Properties predicted by machine learning.

## Cl6 Ir1 Y1 [C2, #5]
ML-r2SCAN+rVV10 results
volume: 26 Å^3/atom

## Mo1 O4 V1 Zn1 [C2/c, #15]
ML-r2SCAN+U results
volume: 11 Å^3/atom

## Cl8 Cu1 Mn3 [C2/m, #12]
ML-r2SCAN+U results
volume: 23 Å^3/atom

## Cr2 Ge1 O5 [Cmc21, #36]
ML-r2SCAN+U+rVV10 results
volume: 10 Å^3/atom